# A fitted model's guesses (not first-principles results)

[ML-r²SCAN] a-SiO2/(Zr,Ga)Ox/a-HfO2 (Zr:Ga = 75:25 in the interlayer) (remark: a learned potential made the glass; this method failed a lab check; the HfO2 is largely crystalline): shift in threshold voltage = -0.048 V
[ML-r2SCAN+rVV10] monolayer GaTe on AuIn2(111): Wad (unrelaxed) = 0.33 J/m2
[ML-r2SCAN+rVV10 with HSE06 band edges] ScHSe (No. 187), point defect Cl(Se) (remark: further charges may be stable): transition level ε(0/-1) measured from the VBM = 1.83 eV
[ML-r2SCAN+rVV10] LaNbO4(0 2 1) surface (No. 60): surface energy γ = 1.03 J/m2
[ML-r²SCAN] Mg2B2MoPdPt2Rh4 (P4/mmm): predicted band-gap energy = 0.00 eV
[ML-r²SCAN] SnTePd3(0001) surface (No. 164): surface energy γ = 0.28 J/m2
[ML-HSE] BaZrO3 (No. 221), point defect F(O) (remark: further charges may be stable): transition level ε(+1/0) measured from the VBM = 4.73 eV
[ML-r2SCAN+rVV10] amorphous Si76Al24 oxynitride with 56% N (remark: a learned potential made the glass): gravimetric density = 2.88 g/cm^3
[ML-r²SCAN] CaZrO3 (P4/mbm): electronic contribution to the dielectric constant from r2SCAN = 4.28
[ML-r²SCAN] Sr6Rh2Mn (No. 162): plasma energy ħω_p = 2.03 eV
[ML-r2SCAN+rVV10] monolayer Bi2Te3 on NiAl(110): Wad (unrelaxed) = 1.00 J/m2
[ML-r²SCAN] NaLi3O2 (P4/nmm): predicted band-gap energy = 4.81 eV
[an ML model of a dielectric-dependent hybrid + SOC] BaSn0.75Ge0.25O3/LaScO3 heterostructure, strained to PbSnO3 (001) (remark: this method failed a lab check): Ec(second layer) - Ec(first layer) = 3.95 eV
[ML-r²SCAN] Al (No. 194), dilute Ba solute: E_sol relative to the pure solute element = 2.82 eV
[ML-r2SCAN+U] MnW4(PO4)6(0001) surface (No. 148), from the bulk band edges: valence band maximum below the vacuum level = 6.51 eV
[ML-GW (G0W0@r2SCAN)] Ca2Hg3CdO6 (No. 12): predicted band-gap energy = 3.32 eV